Machine-learning estimates for known or invented materials (not calculations).

We ran ML-r²SCAN with HSE06 band edges on Si on Ga's site in Ga3AlO6 (R-3) (remark: further charges may be stable) and found that its (+/0) level relative to the valence band maximum is 5.30 eV. We ran ML-HSE06 on Al on N's site in MgB9N (R-3m) (remark: further charges may be stable) and found that its (+/0) level relative to the valence band maximum is 1.16 eV. When the Bi_{Ca} defect in Ca2Mg2GeSi (P4mm, tetragonal) is calculated with ML-r²SCAN with HSE06 band edges (remark: further charges may be stable), the (+/0) level relative to the valence band maximum is 0.38 eV. When the Ir_{Cu} defect in Cu2GaAlSe4 (I-42m, tetragonal) is calculated with ML-HSE06 (remark: further charges may be stable), the (+/0) level relative to the valence band maximum is 0.59 eV. We ran ML-r²SCAN+rVV10 with HSE06 band edges on the S_{N} defect in ThNBr (P4/nmm, tetragonal) (remark: further charges may be stable) and found that its (+/0) level relative to the valence band maximum is 3.64 eV. When the C_{N} defect in GaN (P63mc, hexagonal) is calculated with ML-HSE06 (remark: further charges may be stable), the (+/0) level relative to the valence band maximum is 0.20 eV. When Pt on Nb's site in BiNbO4 (P-1) is calculated with ML-HSE06 (remark: further charges may be stable), the (+/0) level relative to the valence band maximum is 0.46 eV. We ran ML-r²SCAN with HSE06 band edges on the Nb_{Hf} defect in Lu4Hf3O12 (P-1, triclinic) (remark: further charges may be stable) and found that its (+/0) level relative to the valence band maximum is 3.98 eV. We ran ML-HSE06 on the Os_{i} defect in Hf3Mg3Sc2Tl4S18 (C2/m, monoclinic) (remark: further charges may be stable) and found that its (+/0) level relative to the valence band maximum is 1.32 eV. When terbium replacing silver in orthorhombic AgMgVO4 (Pnma) is calculated with ML-r²SCAN with HSE06 band edges (remark: further charges may be stable; 4f levels left out), the (+/0) level relative to the valence band maximum is 2.91 eV. When the Sn_{In} defect in Ga7InSb8 (F-43m, cubic) is calculated with ML-HSE06 (remark: further charges may be stable), the (+/0) level relative to the valence band maximum is 0.65 eV. When the H_{i} defect in Ba4Sb6O19 (I23, cubic) is calculated with ML-DD-RSH-CAM (remark: further charges may be stable), the (+/0) level relative to the valence band maximum is 4.17 eV. When Ni on Mg's site in Mg2Cd3Se5 (I-4m2) is calculated with ML-r²SCAN+rVV10 with HSE06 band edges (remark: further charges may be stable), the (+/0) level relative to the valence band maximum is 0.35 eV. When the V_{P} defect in CoAsP (P21, monoclinic) is calculated with ML-DD-RSH-CAM (remark: further charges may be stable), the (+/0) level relative to the valence band maximum is 0.23 eV. When interstitial Li in Fe2Mo3O12 (Pbcn) is calculated with ML-r²SCAN with HSE06 band edges (remark: further charges may be stable), the (+/0) level relative to the valence band maximum is 3.47 eV. We ran ML-r²SCAN+rVV10 with HSE06 band edges on the C_{S} defect in Pt2SnS6 (C2/m, monoclinic) (remark: further charges may be stable) and found that its (+/0) level relative to the valence band maximum is 0.52 eV.